Estimated by a model fitted to DFT

zinc-blende GaAs [F-43m], B on Ga's site next to interstitial Mn
functional: estimated HSE06
E_B (neutral): 0.21 eV

HfO2 [Pca21], I_O with a neighbouring V_O carrying total charge +1, polar orthorhombic
functional: ML-estimated r2SCAN
energy barrier for diffusion (excluding formation): 2.99 eV